Estimates for ideal, clean interfaces

a film of IrO₂(100) on SnO₂(110) was studied in ML-predicted r2SCAN+rVV10 (remark: this method failed a lab check: work of separation), where its work of separation equals 1.81 J/m².
Within ML-predicted r2SCAN+rVV10, a film of Ni(110) on Ca(111) is found to have a work of separation of 3.14 J/m².
Within ML-predicted r2SCAN+rVV10, a film of CuAl₂(110) on CaO(100) (remark: this method failed a lab check: work of separation) is found to have a work of separation of 1.26 J/m².
Pbcm PbO(100) on Pnma K2SO4(001) was studied in ML-predicted r2SCAN+rVV10, where its work of separation equals 0.26 J/m².
Within ML-predicted r2SCAN+rVV10, P21/m ZrTe3(001) on Pnma SrSnO3(001) (remark: this method failed a lab check: work of separation) is found to have a work of separation of 0.4 J/m².
Within ML-predicted r2SCAN+rVV10, P63/mmc Ru(0001) on Pnma PdSi(011) is found to have a work of separation of 3.75 J/m².
a film of Au(111) on NbB(010) was studied in ML-predicted r2SCAN+rVV10, where its work of separation equals 3.62 J/m².
Within ML-predicted r2SCAN+rVV10, the Ga(010)/SnO2-terminated BaSnO₃(001) (cubic perovskite structure) interface (remark: this method failed a lab check: a work of adhesion's change between two substrates) is found to have a work of separation of 1.63 J/m².
Within ML-predicted r2SCAN+rVV10, a film of Ti₃SiC₂(0001) on CaZnF₄(101) (remark: this method failed a lab check: work of separation) is found to have a work of separation of 3.02 J/m².
Within ML-predicted r2SCAN+rVV10, a film of Ti₃Al(101̄0) on Tc(0001) is found to have a work of separation of 4.99 J/m².
Within ML-predicted r2SCAN+rVV10, a film of HfH₂(101) on TaS₂(0001) is found to have a work of separation of 2.42 J/m².
P63/mmc Zr(10-10) on Pm-3m HoHg(110) was studied in ML-predicted r2SCAN+rVV10, where its work of separation equals 2.67 J/m².
Within ML-predicted r2SCAN+rVV10, a film of SrHg(110) on LaBi(100) is found to have a work of separation of 1 J/m².
Within ML-predicted r2SCAN+rVV10, a film of LaCuO₃(112̄0) on RbYS₂(101̄1) (remark: this method failed a lab check: work of separation) is found to have a work of separation of 0.6 J/m².
Within ML-predicted r2SCAN+rVV10, a film of Ti₆O(101̄0) on ScB₁₂(111) is found to have a work of separation of 7.23 J/m².
Pm-3m NdCd(111) on P21/c MoO2(100) was studied in ML-predicted r2SCAN+rVV10, where its work of separation equals 2.86 J/m².
Within ML-predicted r2SCAN+rVV10, Cmcm Y3Ge4(001) on Fd-3m LaNi2(100) is found to have a work of separation of 2.2 J/m².
Within ML-predicted r2SCAN+rVV10, the Na(110)/Si-terminated Mo₅Si₃(110) (W5Si3 structure) interface (remark: this method has passed no lab check, and failed one on pairs that react) is found to have a work of separation of 1.31 J/m².
Within ML-predicted r2SCAN+rVV10, a film of Nb₃Ge(100) on Ni₅Ge₃(110) is found to have a work of separation of 3.86 J/m².
Within ML-predicted r2SCAN+rVV10, a film of HfSi(210) on LaMg₃(100) is found to have a work of separation of 2.12 J/m².
Within ML-predicted r2SCAN+rVV10, a film of PdTe(101̄0) on TiAl(001) is found to have a work of separation of 3.21 J/m².
the Cu(111)/PbO(001) (litharge structure) interface was studied in ML-predicted r2SCAN+rVV10 (remark: this method failed a lab check: a work of adhesion's change between two substrates), where its work of separation equals 0.77 J/m².
Within ML-predicted r2SCAN+rVV10, a film of Sn(101) on NiSi₂(111) is found to have a work of separation of 1.38 J/m².
Within ML-predicted r2SCAN+rVV10, R-3m B6As(01-12) on 6H SiC(0001)A is found to have a work of separation of 3.39 J/m².